All results below come from a machine-learned surrogate that estimates what the named method would give; none is a calculation or measurement. Some random noise has been added.

With the ML-estimated r2SCAN+rVV10 functional, the relaxed work of adhesion for an overlayer of Co(0001) on MgGa2O4(001) with 9.4e14 H atoms per square centimetre at the buried interface (remark: this method failed a lab check: a work of adhesion's change between two substrates) works out to about 0.6 J m⁻².
Property: relaxed separation energy per unit area; system: a film of Sb(0001) on Pd2Si(11-21) with F at an areal density of 9.4 nm^-2 at the interface (remark: this method has passed no lab check, and failed one on pairs that react); ML-estimated r2SCAN+rVV10 value: 0.43 J m⁻².
According to ML-estimated r2SCAN+rVV10, the work of separation after relaxation for the Pt(111)/Li2SiO3(100) stack with an amount of F equivalent to 1/2 ML between the layers (remark: this method failed a lab check: a work of adhesion's change between two substrates) equals 0.6 J m⁻².
Q: What is the ML-estimated r2SCAN+rVV10 work of separation after relaxation for a layer of Al(001) on a substrate of HfC(110) with 4.4e14 atoms/cm² of N sandwiched between them (remark: this method has passed no lab check, and failed one on pairs that react)? A: 3.2 J m⁻².
The work of adhesion (energy per area to part the interface into relaxed surfaces, leaving the impurity where the energy is lower) for the Pt(001)/Hf-terminated SrHfO3(010) boundary decorated with Cl at 2/3 monolayer coverage (remark: not checked against measurements), according to ML-estimated DFT (r2SCAN), is about 0.4 J m⁻².
For the work of separation after relaxation of an interface holding 11.4 atoms of H per square nanometre between La(111) and Al-terminated Ti3AlC2(0001) (remark: not checked against measurements), ML-estimated DFT (r2SCAN) yields about 1.7 J m⁻².
Q: What is the ML-estimated r2SCAN+rVV10 relaxed work of separation (cost per unit area of detaching the film, with the impurity on the more favourable face) for Ru(0001) on MgO(110) with an amount of N equivalent to 1/3 ML trapped beneath the film (remark: this method failed a lab check: a work of adhesion's change between two substrates)? A: 2.0 J m⁻².
The ML-estimated r2SCAN+rVV10 data give the work of separation (relaxed separated slabs minus the joined interface, per unit area, with the impurity on its preferred side) for Cu(001) on ZrN(001) with 3.6e14 atoms/cm² of S where the two meet (remark: this method has passed no lab check, and failed one on pairs that react) as about 1.53 J m⁻².
Result for the Ru(0001)/β-silicon nitride-type Si3N4(10-10) boundary decorated with 2/3 ML of F (remark: this method failed its lab check), ML-estimated r2SCAN+rVV10 level, work of separation (relaxed, with the impurity staying on whichever surface gives the lower energy): 1.6 J m⁻².
Density functional theory with ML-estimated r2SCAN+rVV10 puts the film-substrate work of separation (including relaxation, with the impurity remaining on the surface where it is more stable) for the Pt3Sn(111)/PbO(001) junction incorporating O at a dose of 6.3e14 cm^-2 (remark: this method failed a lab check: a work of adhesion's change between two substrates) at 0.8 J m⁻².
For Rh(111) on LiNbO3(11-20) with an amount of F equivalent to 0.63 ML trapped beneath the film (remark: not checked against measurements), the relaxed adhesion energy (work per area to split the interface, minimized over which surface keeps the impurity) at the ML-estimated DFT (r2SCAN) level of theory is 0.8 J m⁻².
Turning to Nb(110) on tetragonal zirconia-type HfO2(101) with 1.5e14 atoms/cm² of Si where the two meet (remark: not checked against measurements), the ML-estimated DFT (r2SCAN) work of adhesion (energy per area to part the interface into relaxed surfaces, leaving the impurity where the energy is lower) amounts to about 1.34 J m⁻².
Property: relaxed separation work (lower of the values for leaving the impurity on the film or on the substrate); system: an interface holding 1.2e15 atoms/cm² of S between Cu(111) and Mo2N(001) (remark: not checked against measurements); ML-estimated DFT (r2SCAN) value: 1.2 J m⁻².
Q: What is the ML-estimated DFT (r2SCAN) relaxed work of separation (cost per unit area of detaching the film, with the impurity on the more favourable face) for the RuAl(110)/MoC(10-10) junction incorporating 10.9 atoms of B per square nanometre (remark: not checked against measurements)? A: 3.32 J m⁻².
We report the ML-estimated r2SCAN+rVV10 interfacial work of separation (both surfaces relaxed, impurity retained by the one that binds it more strongly) for Au(001) deposited over F at an areal density of 10.4 nm^-2 on PtCoO2(01-12) (remark: this method has passed no lab check, and failed one on pairs that react) as about 1.85 J m⁻².
Note on an interface holding F at an areal density of 3.2 nm^-2 between In(101) and La-terminated La2SiO5(010) (remark: this method failed a lab check: a work of adhesion's change between two substrates): relaxed separation work (lower of the values for leaving the impurity on the film or on the substrate) with ML-estimated r2SCAN+rVV10 is 1.0 J m⁻².
For a system consisting of Pb(111) on RuB2(110) with a sheet density of 8.2e14 H atoms per cm² between them (remark: this method has passed no lab check, and failed one on pairs that react), the ML-estimated r2SCAN+rVV10 work of separation after relaxation is 0.89 J m⁻².
